Machine-learning estimates for known or invented materials (not first-principles results)

Within ML-r²SCAN+rVV10, an orthorhombic PdSi(011)/cubic TiC(100) junction, fit 2 (remark: this method failed a lab check) is found to have a work of separation of 2.20 J/m². Within ML-r²SCAN, Mo2SrO7 in P21/c, monoclinic is found to have an electron effective mass of 9.3 m_e. trigonal Sc2C(0001) deposited on cubic CaSe(100) was studied in ML-r²SCAN+rVV10 with HSE06 band edges (remark: this method failed a lab check), where its electron barrier equals 0.08 eV. Within ML-r²SCAN, amorphous SiO2/HfO2 with an oxide layer of 50% Tm and 50% Sc (remark: a learned potential made the glass; this method failed a lab check; the HfO2 is largely crystalline) is found to have a threshold shift of -0.189 V. Within ML-r²SCAN+rVV10 with HSE06 band edges, a film of CuAu(101) on Cu2O(111) (cuprite type) is found to have an electron barrier of 1.08 eV. Mg2SeS in P-4m2, tetragonal was studied in ML-HSE, where its electronic permittivity equals 3.99. La2Cu2Pd4B in P312 was studied in ML-r²SCAN, where its estimated band gap equals 0.00 eV. Within ML-r²SCAN, non-crystalline Y2O3–SiO2–Ta2O5 (33.6 mol% Y2O3, 57.1 mol% SiO2, 9.3 mol% Ta2O5) (remark: a learned potential made the glass) is found to have a formation energy of -3.35 eV/atom. Within ML-r²SCAN, GaNdBaO4 in P212121, orthorhombic is found to have a hole mass of 3.6 m_e. Within ML-r²SCAN+rVV10, Hf4YCaBa2 in P2/m, monoclinic is found to have a plasma frequency of 2.37 eV. Within ML-r²SCAN, the (101) face of TaLu3O7 in Cmcm, orthorhombic is found to have an ionization potential of 6.32 eV. Within ML-DD-RSH-CAM, In on Cd's site in HgCdP2 in Pna21 (remark: further charges may be stable) is found to have a transition level above valence band (+1/0) of 1.00 eV. Within ML-r²SCAN, SiGe(110) covered by Au is found to have an interface energy of 0.48 J/m². ZrCuCsSe2S in Cmcm, orthorhombic was studied in ML-r²SCAN, where its hole mass equals 0.51 m_e. Within ML-r²SCAN, amorphous SiO2/HfO2 with a mixed-oxide dipole layer (75% Th, 25% Mo) (remark: a learned potential made the glass; this method failed a lab check; the HfO2 is largely crystalline) is found to have a threshold shift of -0.314 V. Within ML-r²SCAN+rVV10, a film of Sr(111) on YVO4(100) (zircon type) (remark: this method failed a lab check) is found to have a work of separation of 1.27 J/m².